formula	symmetry	system	method	remark	result
ScMg$_{2}$TiCu$_{4}$	P4/mmm, no. 123	-	ML-r2SCAN	-	formation energy from the elements -0.1 eV per atom
(001)-oriented BaAlBi$_{2}$NO$_{4}$ surface	C2/m, no. 12	from the bulk band edges	ML-r2SCAN	-	IP 4.3 eV
(20$\bar{1}$)-oriented Ag$_{4}$B$_{4}$TeSe$_{7}$ surface	P1, no. 1	-	ML-r2SCAN	-	surface energy per unit area 0.2 J/m^2
Zn$_{0.5}$Cd$_{0.5}$Se$_{0.9375}$Te$_{0.0625}$/Al$_{0.6875}$Ga$_{0.3125}$As$_{0.5}$Sb$_{0.5}$ interface, (110) orientation, at the in-plane lattice constant of GaSb	-	-	ML-HSE06 with spin–orbit coupling	this method failed a lab check	conduction band lineup (Al$_{0.6875}$Ga$_{0.3125}$As$_{0.5}$Sb$_{0.5}$ measured from Zn$_{0.5}$Cd$_{0.5}$Se$_{0.9375}$Te$_{0.0625}$) 0.8 eV